Estimates for ideal, clean interfaces

According to surrogate r2SCAN+rVV10, orthorhombic V3B4(110)/bcc W(110) has a work of separation of 5.2 J/m². At the surrogate r2SCAN+rVV10 level, orthorhombic Sb2S3(100)/orthorhombic Sr2Nb2O7(010) shows a work of separation of 0.3 J/m². According to surrogate r2SCAN+rVV10, rhombohedral B13C2(01-12)/tetragonal Zr3Te(110) has a work of separation of 5.5 J/m². At the surrogate r2SCAN+rVV10 level, tetragonal Zr2Ni(101)/monoclinic NbSe3(001) shows a work of separation of 2.9 J/m². At the surrogate r2SCAN+rVV10 level, cubic PtAl(111)/hexagonal perovskite Ba5Nb4O15(0001) (remark: this method failed a lab check: work of separation) shows a work of separation of 1.1 J/m². According to surrogate r2SCAN+rVV10, P63/mmc Cd(0001) on F-43m SiC(111)B (remark: this method failed a lab check: work of separation) has a work of separation of 2.1 J/m². According to surrogate r2SCAN+rVV10, cubic LaSn3(100)/cubic TaN(100) has a work of separation of 1.5 J/m². According to surrogate r2SCAN+rVV10, δ-Ni2Si(001)/orthorhombic YGe(010) has a work of separation of 3 J/m². According to surrogate r2SCAN+rVV10, TaN(10-10) (P-6m2)/rhombohedral SrSn2As2(0001) has a work of separation of 0.5 J/m². According to surrogate r2SCAN+rVV10, Mo-terminated CuAl2-structured Mo2B(001) with a Hf(0001) overlayer (remark: this method has passed no lab check, and failed one on pairs that react) has a work of separation of 4.7 J/m². At the surrogate r2SCAN+rVV10 level, tetragonal Ni2B(211)/L12 Ni3Si(100) shows a work of separation of 4.7 J/m². At the surrogate r2SCAN+rVV10 level, cubic FeNi3(110)/bcc Na(110) shows a work of separation of 1.6 J/m². According to surrogate r2SCAN+rVV10, tetragonal CoPt(100)/orthorhombic Gd3NbO7(100) (remark: this method failed a lab check: work of separation) has a work of separation of 1.8 J/m². According to surrogate r2SCAN+rVV10, cubic Nb3Ge(100)/cubic ZrRu(100) has a work of separation of 5.1 J/m². According to surrogate r2SCAN+rVV10, P63/mmc Nb4AlC3(0001) on Cmcm Pd3Te2(010) has a work of separation of 3.3 J/m². According to surrogate r2SCAN+rVV10, orthorhombic PbCl2(100)/cubic CaTe(100) has a work of separation of 0.4 J/m². According to surrogate r2SCAN+rVV10, fcc Al(100)/antiperovskite Sr3BiN(100) (remark: this method failed a lab check: work of separation) has a work of separation of 1.3 J/m². At the surrogate r2SCAN+rVV10 level, cubic LaMg(110)/cubic YP(100) shows a work of separation of 1.4 J/m². At the surrogate r2SCAN+rVV10 level, cubic MgPd(100)/hexagonal MoC(10-10) shows a work of separation of 3.4 J/m². According to surrogate r2SCAN+rVV10, L12 ScRh3(100)/D03 LaMg3(110) has a work of separation of 3.9 J/m². At the surrogate r2SCAN+rVV10 level, hexagonal AlB2(0001)/tetragonal CuGaS2(101) (remark: this method failed a lab check: work of separation) shows a work of separation of 1.3 J/m². According to surrogate r2SCAN+rVV10, bcc Cs(111)/hexagonal LaGa2(0001) has a work of separation of 1 J/m². According to surrogate r2SCAN+rVV10, Im-3m Ta(100) on Fm-3m Xe(110) (remark: this method failed a lab check: work of separation) has a work of separation of 0.2 J/m². At the surrogate r2SCAN+rVV10 level, β-Ta2N(10-10)/cubic Ba3SnO(110) shows a work of separation of 1.6 J/m². At the surrogate r2SCAN+rVV10 level, hcp Er(0001)/orthorhombic FeSe2(101) (remark: this method failed a lab check: work of separation) shows a work of separation of 3.4 J/m². At the surrogate r2SCAN+rVV10 level, orthorhombic Ta5B6(010)/cubic BP(100) (remark: this method failed a lab check: work of separation) shows a work of separation of 4.5 J/m². According to surrogate r2SCAN+rVV10, tetragonal InGaP2(100) [zincblende (110)]/cubic TiNiSn(100) has a work of separation of 1.8 J/m². At the surrogate r2SCAN+rVV10 level, anti-PbCl2-type Cs2S(001)/orthorhombic CaTiO3(010) shows a work of separation of 0.6 J/m². According to surrogate r2SCAN+rVV10, Fm-3m ZrC(100) on P42/ncm AuBr(001) (remark: this method failed a lab check: work of separation) has a work of separation of 0.5 J/m². At the surrogate r2SCAN+rVV10 level, hexagonal Ti(10-11)/hexagonal Nb2GaC(0001) shows a work of separation of 4.9 J/m². According to surrogate r2SCAN+rVV10, antifluorite-structured Li2O(111) with an Y(0001) overlayer (remark: this method failed a lab check: a work of adhesion's change between two substrates) has a work of separation of 0.6 J/m². According to surrogate r2SCAN+rVV10, hexagonal Co(10-10)/tetragonal Si3Ge(110) [diamond structure (100)] (remark: this method failed a lab check: work of separation) has a work of separation of 3.2 J/m².